A machine-learned model estimated all of the following values to approximate the stated functional; they are not calculations or measurements. Some random noise has been added.

The estimated r2SCAN meta-GGA relaxed separation energy per unit area for niobium(110) on TiAl-ended Ti3AlN(111) with Cl impurities at 1.3e15 cm⁻² between them (remark: not checked against measurements) is about 2.0 J/m².
Q: What is the estimated HSE06 hybrid DFT association energy for neutral pair from neutral constituents (energy released on pairing) for the phosphorus-chromium pair (P_O–Cr_i) in antiferrodistortive strontium titanate? A: 3.71 eV.
The estimated r2SCAN meta-GGA functional places the segregation energy (final minus initial energy as the dopant leaves the semiconductor interior for the best interface site) for titanium monoselenide on silicon(100) with interstitial Cr at the interface (remark: an idealized interface) at -1.0 eV.
Applied to interstitial Ag bound to the MgV complex in diamond cubic Si (Fd-3m), estimated HSE06 hybrid DFT gives the trapping energy (energy released when the neutral cluster binds one more neutral interstitial) as about 3.10 eV.
